compound, functional, remark, density [g/cm³]
amorphous Al₀.₃₆Hf₀.₂₉Ti₀.₂₄Mg₀.₁₁OxNy (N/(N+O) = 0.5), ML-r²SCAN+rVV10, a learned potential made the glass, 5.75
amorphous As₂₀Ca₃₆Se₄₄, ML-r²SCAN+rVV10, a learned potential made the glass, 3.97
amorphous Co₆₁Fe₂₅Si₁₄, ML-DFT (r2SCAN), a learned potential made the glass, 7.94
amorphous B₇Bi₄₁Si₁₀Zn₄₂, ML-DFT (r2SCAN), a learned potential made the glass, 7.35
amorphous Ge19Sb57Se24, ML-r²SCAN+rVV10, a learned potential made the glass, 5.65
"amorphous SiO₂-P₂O₅-WO₃ (14.3 mol% P₂O₅ and 12.6 mol% WO₃, balance SiO₂)", ML-r²SCAN+rVV10, a learned potential made the glass, 2.81
amorphous P₃₀Sb₂₄Te₄₆, ML-r²SCAN+rVV10, a learned potential made the glass, 5.24
amorphous Fe₄₈Mo₁₈P₃₄, ML-DFT (r2SCAN), a learned potential made the glass, 7.16
amorphous In61Zn27Hf12 oxide, ML-r²SCAN+rVV10, a learned potential made the glass, 7.00
amorphous Zn60Fe40 oxide, ML-r²SCAN+rVV10, a learned potential made the glass, 5.38
"amorphous Al₂O₃-HfO₂-Ta₂O₅ (33.8 mol% Al₂O₃ and 13.2 mol% Ta₂O₅, balance HfO₂)", ML-r²SCAN+rVV10, a learned potential made the glass, 6.82
amorphous As₁₉S₆₁Sn₂₀, ML-r²SCAN+rVV10, a learned potential made the glass, 3.66
amorphous Ta₀.₄Si₀.₄B₀.₂, ML-DFT (r2SCAN), a learned potential made the glass, 10.20
amorphous Ti39Ca38Si23 oxide, ML-r²SCAN+rVV10, a learned potential made the glass, 3.22
amorphous Si₀.₈₉Zr₀.₁₁OxNy (N/(N+O) = 0.13), ML-r²SCAN+rVV10, a learned potential made the glass, 2.64
amorphous Pt56Si44 oxide, ML-r²SCAN+rVV10, a learned potential made the glass, 5.37
amorphous Co₇₀Lu₁₇P₁₃, ML-DFT (r2SCAN), a learned potential made the glass, 9.45
amorphous P35Ge13Te52, ML-r²SCAN+rVV10, a learned potential made the glass, 4.81
amorphous Ag₃₁Se₁₂Te₅₇, ML-r²SCAN+rVV10, a learned potential made the glass, 6.86
amorphous Mg₂₁W₇₉, ML-DFT (r2SCAN), a learned potential made the glass, 14.48
amorphous Si₀.₇₉B₀.₂₁OxNy (N/(N+O) = 0.19), ML-r²SCAN+rVV10, a learned potential made the glass, 2.27
amorphous Ge23S36Se41, ML-r²SCAN+rVV10, a learned potential made the glass, 3.38
amorphous Hf67Zr22Zn11 oxide, ML-r²SCAN+rVV10, a learned potential made the glass, 8.34
amorphous Ni₂₁P₁₇Ti₁₁Y₅₁, ML-DFT (r2SCAN), a learned potential made the glass, 5.07